Values estimated by a neural network for known or invented materials

Task: estimate the ML-r2SCAN+rVV10 result for Ba₂SiTe₂S₂ in P-1, #2 (at 300 K).
Answer: isotopically pure lattice thermal conductivity 1.0 W/m-K

Task: estimate the ML-DD-RSH-CAM result for a P vacancy (VP) in Ba₃Al₂P₄ in C2/c, #15 (remark: further charges may be stable).
Answer: (+/0) CTL above the VBM 1.6 eV

Q: What does ML-DFT (r2SCAN) give for InGa₂Sn in Pmna, #53?
A: The plasma frequency is 8.6 eV.

Q: What does ML-DFT (r2SCAN) give for the (11-26) surface of Ca2SnGeO6 in R3?
A: The ionization energy is 5.6 eV.

Task: estimate the ML-DFT (r2SCAN) result for the (111) facet of Ni₆CuSr in P4/mmm, #123.
Answer: surface energy γ 1.4 J m-2

Task: estimate the ML-r2SCAN+rVV10 result for amorphous Ga38In62 (remark: a learned potential made the glass).
Answer: formation energy 0.0 eV per atom

Task: estimate the ML model of a learned potential result for amorphous GeSiTeSe (atomic ratio Ge:Si:Te:Se = 7:6:68:19).
Answer: density 5.1 g/cm3

Q: What does ML-DFT (r2SCAN) give for Lu2Mo4Se15 in P21/c?
A: The ΔHf is -0.9 eV per atom.